CoWO3(SeO4) (Pmmn, orthorhombic) was studied in ML-r2SCAN+U (remark: without LO-TO splitting), where its ω_max(Γ) equals 1026 cm-1.

Within ML-DFT-r2SCAN, InAs(110) contacted by WB is found to have an interfacial energy σ of 1.87 J/m^2.

Cr(100)/monolayer GeS was studied in ML-r2SCAN+rVV10 with HSE06 band edges (remark: this method failed a lab check), where its n-type barrier height equals 1.08 eV.

La5Nb2O12 (C2/m, monoclinic) was studied in ML-DFT-r2SCAN (remark: without LO-TO splitting), where its ω_max(Γ) equals 711 cm-1.

The (110) surface of NdAsTe (P4/nmm) was studied in ML-r2SCAN+rVV10, where its work function φ equals 4.41 eV.

WRh15As8 (P-42m, tetragonal) was studied in ML-DFT-r2SCAN, where its incompressibility equals 208 GPa.

Within ML-DFT-r2SCAN, a (10-1)-oriented surface of ordered Y2Mg0.25Zn0.75Si0.25Ge0.75O6 (P2_1/c, monoclinic) is found to have a surface energy σ of 1.28 J/m^2.

Within ML-DFT-HSE06, substitutional Br on the Te site (Br(Te)) in CuMg2AlTe4 (Pmn2_1, orthorhombic) (remark: further charges may be stable) is found to have a (+/0) CTL above the VBM of 2.08 eV.